| Formula | Space group | Case | Theory | Remark | Result |
|---|---|---|---|---|---|
| glassy Te0.51As0.49 | - | - | ML-hybrid DFT (HSE06) | a learned potential made the glass | predicted gap without tail states 1.35 eV |
| triclinic C13H16N4OS | P-1 | neutral vacant oxygen site, O-rich conditions | ML-DFT (r2SCAN) | - | defect formation energy 2.78 eV |
| Cs3TeSe2Cl | Amm2 | - | ML-DFT (r2SCAN) | - | electronic permittivity by r2SCAN 3.52 |
| hexagonal CuDy3GeS7 | P6_3 | hydrogen interstitial defect, growth conditions giving the lowest defect formation energy | ML-r2SCAN+rVV10 with HSE06 band edges | further charges may be stable | formation energy with Fermi level in mid gap 1.84 eV |
| tetragonal AlCd2AgS4 | I-42m | silicon-on-aluminum substitution | ML-r2SCAN with HSE06 band edges | further charges may be stable | transition level above valence band (+1/0) 2.45 eV |
| cubic AuTiPd2 (111) surface | Fm-3m | - | ML-DFT (r2SCAN) | - | surface energy 1.59 J/m² |
| monoclinic Sc3O4F | Cc | - | ML-hybrid DFT (HSE06) | - | predicted band gap 5.91 eV |
| orthorhombic Ga2YbGe3 (110) surface | Cmc2_1 | - | ML-r2SCAN+D4 | - | work function 4.09 eV |
| cubic C14H16F3NO2 | I23 | - | ML-r2SCAN+rVV10 | - | mean electron mass 7.8 electron masses |
| hexagonal Co2Sb9Te14 | P6_3/mcm | - | ML-vdW-DF3-opt2 | - | energy of formation -0.08 eV per atom |
| hexagonal EuBa2Cs3I10 | P-62m | - | ML-r2SCAN+rVV10 | - | predicted band gap 0.05 eV |
| Pt2FeAl | P4212 | - | ML-DFT (r2SCAN) | - | plasma frequency 4.25 eV |